{"formula": "nickel metasilicate", "sg": "P2₁/c", "case": "nickel hopping between interstitial positions, ion charge: 2, path: the easiest", "xc": "ML-HSE06 on a learned potential's paths", "diffusion barrier [eV]": 1.5}
{"formula": "La-Y-Fe-Al compound LaY₂Fe₄Al", "sg": "R3̄m", "xc": "ML-r2SCAN meta-GGA", "enthalpy of formation [eV atom⁻¹]": 0.0}
{"formula": "P6/mmm ScB2(10-11) on F-43m InAs(110)", "xc": "ML-r2SCAN+rVV10", "remark": "this method failed a lab check", "ideal work of separation [J m-2]": 1.5}
{"formula": "amorphous aluminum-germanium-antimony-tellurium-selenium (20 at.% Al, 16 at.% Ge, 30 at.% Sb, 7 at.% Te and 27 at.% Se)", "xc": "ML-r2SCAN+D3", "remark": "a learned potential made the glass", "ΔEf [eV atom⁻¹]": -0.3}
{"formula": "TiTa3C2As2", "sg": "P3m1", "case": "(0001) surface", "xc": "ML-RPBE", "RPBE adsorption energy of OH [eV]": -1.4}
{"formula": "Zn₄MnTe₄S", "sg": "I4̄", "xc": "ML-HSE06 hybrid DFT", "predicted band-gap energy [eV]": 2.5}
{"formula": "Pnma YScO₃(100)/P3̄m1 ZrSe₂(0001) stack", "xc": "ML-r2SCAN+rVV10", "remark": "this method failed a lab check", "ideal work of separation [J m-2]": 0.4}
{"formula": "lead copper sulfide (PbCu₂S₂)", "sg": "Pnma", "xc": "ML-HSE06 hybrid DFT", "predicted band-gap energy [eV]": 1.4}
{"formula": "Cu₂ZnGeSe₂S₂", "sg": "Pmn2₁", "case": "germanium-site aluminum (Al_Ge)", "xc": "ML-r2SCAN with HSE06 band edges", "remark": "further charges may be stable", "ε(0/−) − Ev [eV]": 0.0}
{"formula": "chalcopyrite silver gallium telluride", "case": "gallium-site magnesium (Mg_Ga)", "xc": "ML-r2SCAN+rVV10 with HSE06 band edges", "remark": "further charges may be stable", "ε(0/−) − Ev [eV]": 0.0}
{"formula": "barium calcium protactinium oxide (Ba₃CaPa₂O₉)", "sg": "P3̄m1", "xc": "ML-r2SCAN meta-GGA", "bulk modulus B0 [GPa]": 113}
{"formula": "SrScMn7Zn3O22", "sg": "P4/mmm", "xc": "ML-r2SCAN+U", "enthalpy of formation [eV atom⁻¹]": -1.8}
{"formula": "KLaSe2", "sg": "R-3m", "case": "Mg on La's site", "xc": "ML-HSE06 hybrid DFT", "remark": "further charges may be stable", "ε(+/0) − Ev [eV]": 0.6}
{"formula": "MgCdGe2As4", "sg": "I-4", "case": "S on As's site, in the growth that favours it most", "xc": "ML-r2SCAN+rVV10 with HSE06 band edges", "remark": "further charges may be stable", "defect formation energy at mid-gap [eV]": 1.4}
{"formula": "a-Si₁₆.₂Ti₁₁.₇Al₆.₅O₆₅.₆", "xc": "ML-r2SCAN+rVV10", "remark": "a learned potential made the glass", "density [g/cc]": 2.8}
{"formula": "HfSe3", "sg": "P21/m", "xc": "ML-r2SCAN and r2SCAN+rVV10", "high-frequency dielectric constant": 10}